# Output of a DFT surrogate for real and hypothetical materials (not calculations)

PdSi3Y4 (space group No. 25); ML-DFT-r2SCAN; modulus of rigidity 48.7 GPa
Al3CaCu9Pd (space group No. 191); ML-DFT-r2SCAN; modulus of rigidity 50 GPa
C6Hf3Ta7 (space group No. 186); ML-DFT-r2SCAN; modulus of rigidity 154 GPa
Sc4C2Cl5 (space group C2/m); ML-r2SCAN+rVV10; modulus of rigidity 27.2 GPa
InLaMnS3 (space group No. 11); ML-r2SCAN+rVV10; modulus of rigidity 15.9 GPa
thallic phosphate (TlPO4) (space group No. 65); ML-r2SCAN+U; modulus of rigidity 65 GPa
Cu6TiY12 (space group No. 8); ML-DFT-r2SCAN; modulus of rigidity 22.5 GPa
LaSiY (space group No. 129); ML-DFT-r2SCAN; modulus of rigidity 32.2 GPa